Estimates from a network trained on simulations for known or invented materials (not calculations).

melt-quenched amorphous hafnium-silicon-nitrogen-hydrogen (15 at.% Hf, 49 at.% Si, 24 at.% N and 12 at.% H, 2.000 g/cm3) / ML-r²SCAN+rVV10 (remark: a learned potential made the glass) / Young's modulus 101 GPa
melt-quenched amorphous magnesium-germanium-antimony (26 at.% Mg, 25 at.% Ge and 49 at.% Sb) / ML-r²SCAN+rVV10 (remark: a learned potential made the glass) / Young's modulus 46.9 GPa
amorphous Fe55Zr30P10Hf5 / ML-DFT (r2SCAN) (remark: a learned potential made the glass; the modulus is about 15% above a fully relaxed glass's) / Young's modulus 113 GPa
melt-quenched amorphous Si$_{0.8}$C$_{0.2}$:H (5 at.% H, 2.123 g/cm3) / ML-r²SCAN+rVV10 (remark: a learned potential made the glass) / Young's modulus 106 GPa
melt-quenched amorphous In-Ga-Mg-Si-O (cation ratio In:Ga:Mg:Si = 57:25:13:5) / ML-r²SCAN+rVV10 (remark: a learned potential made the glass) / Young's modulus 109 GPa
melt-quenched amorphous (La$_{0.55}$Y$_{0.45}$)$_2$O$_3$ / ML-r²SCAN+rVV10 (remark: a learned potential made the glass) / Young's modulus 87 GPa
melt-quenched amorphous Hf$_{21.3}$Ga$_{7.6}$Al$_{7.2}$Zr$_4$O$_{33.5}$N$_{26.3}$ / ML-r²SCAN+rVV10 (remark: a learned potential made the glass) / Young's modulus 155 GPa
melt-quenched amorphous Al-La-Zr-O (cation ratio Al:La:Zr = 61:26:13) / ML-r²SCAN+rVV10 (remark: a learned potential made the glass) / Young's modulus 113 GPa
melt-quenched amorphous Y-Ti-Zr-O (cation ratio Y:Ti:Zr = 62:28:10) / ML-r²SCAN+rVV10 (remark: a learned potential made the glass) / Young's modulus 120 GPa
amorphous Zr23As38Te39 / ML-r²SCAN+rVV10 (remark: a learned potential made the glass) / Young's modulus 31.7 GPa
melt-quenched amorphous silicon-nitrogen-oxygen-hydrogen (78 at.% Si, 9 at.% N, 9 at.% O and 4 at.% H, 2.529 g/cm3) / ML-r²SCAN+rVV10 (remark: a learned potential made the glass) / Young's modulus 126 GPa
amorphous Sn34In26Al25Mg15 oxide / ML-r²SCAN+rVV10 (remark: a learned potential made the glass) / Young's modulus 127 GPa
melt-quenched amorphous Zr$_{20.6}$Hf$_{10.1}$Ba$_{8.1}$O$_{44.7}$N$_{16.5}$ / ML-r²SCAN+rVV10 (remark: a learned potential made the glass) / Young's modulus 106 GPa
amorphous Sb53Sn32Si15 oxide / ML-r²SCAN+rVV10 (remark: a learned potential made the glass) / Young's modulus 87 GPa
melt-quenched amorphous bismuth-antimony-sulfur (49 at.% Bi, 42 at.% Sb and 9 at.% S) / ML-r²SCAN+rVV10 (remark: a learned potential made the glass) / Young's modulus 30.0 GPa
melt-quenched amorphous nickel-zirconium-nitrogen (52 at.% Ni, 26 at.% Zr and 22 at.% N) / ML-DFT (r2SCAN) (remark: a learned potential made the glass; the modulus is about 15% above a fully relaxed glass's) / Young's modulus 134 GPa
amorphous As21Sn17Ta44S18 / ML-r²SCAN+rVV10 (remark: a learned potential made the glass) / Young's modulus 84 GPa
melt-quenched amorphous silicon-oxygen-hydrogen (62 at.% Si, 6 at.% O and 32 at.% H, 2.280 g/cm3) / ML-r²SCAN+rVV10 (remark: a learned potential made the glass) / Young's modulus 91 GPa
amorphous Co56Fe24B16Ta4 / ML-DFT (r2SCAN) (remark: a learned potential made the glass; the modulus is about 15% above a fully relaxed glass's) / Young's modulus 175 GPa
melt-quenched amorphous B-Si-Ge-O (cation ratio B:Si:Ge = 46:45:9) / ML-r²SCAN+rVV10 (remark: a learned potential made the glass) / Young's modulus 39.5 GPa
melt-quenched amorphous germanium-arsenic-tellurium-selenium (18 at.% Ge, 37 at.% As, 33 at.% Te and 12 at.% Se) / ML-r²SCAN+rVV10 (remark: a learned potential made the glass) / Young's modulus 21.9 GPa
amorphous Ba53B47 at 2.465 g/cm³ / ML-r²SCAN+rVV10 (remark: a learned potential made the glass) / Young's modulus 36.5 GPa
melt-quenched amorphous Al$_{28.1}$Si$_{11.5}$O$_{51.4}$N$_{9.1}$ / ML-r²SCAN+rVV10 (remark: a learned potential made the glass) / Young's modulus 148 GPa
melt-quenched amorphous Si-B-Ti-Ba-O (cation ratio Si:B:Ti:Ba = 57:30:7:6) / ML-r²SCAN+rVV10 (remark: a learned potential made the glass) / Young's modulus 47.0 GPa
melt-quenched amorphous Y-Ti-Zr-Si-O (cation ratio Y:Ti:Zr:Si = 28:28:24:20) / ML-r²SCAN+rVV10 (remark: a learned potential made the glass) / Young's modulus 112 GPa
melt-quenched amorphous aluminum-nitrogen-oxygen (56 at.% Al, 32 at.% N and 12 at.% O, 2.877 g/cm3) / ML-r²SCAN+rVV10 (remark: a learned potential made the glass) / Young's modulus 284 GPa
melt-quenched amorphous germanium-silicon-arsenic-antimony (37 at.% Ge, 14 at.% Si, 38 at.% As and 11 at.% Sb) / ML-r²SCAN+rVV10 (remark: a learned potential made the glass) / Young's modulus 53 GPa
melt-quenched amorphous In-Si-W-O (cation ratio In:Si:W = 62:30:8) / ML-r²SCAN+rVV10 (remark: a learned potential made the glass) / Young's modulus 87 GPa
melt-quenched amorphous Ta-Zr-Ti-O (cation ratio Ta:Zr:Ti = 65:27:8) / ML-r²SCAN+rVV10 (remark: a learned potential made the glass) / Young's modulus 102 GPa
melt-quenched amorphous B-Mg-Si-Ba-O (cation ratio B:Mg:Si:Ba = 58:19:15:8) / ML-r²SCAN+rVV10 (remark: a learned potential made the glass) / Young's modulus 51.2 GPa
melt-quenched amorphous silicon-tellurium-selenium-sulfur (16 at.% Si, 7 at.% Te, 19 at.% Se and 58 at.% S) / ML-r²SCAN+rVV10 (remark: a learned potential made the glass) / Young's modulus 11.6 GPa
amorphous Zn31B30Si21Te18 oxide / ML-r²SCAN+rVV10 (remark: a learned potential made the glass) / Young's modulus 54 GPa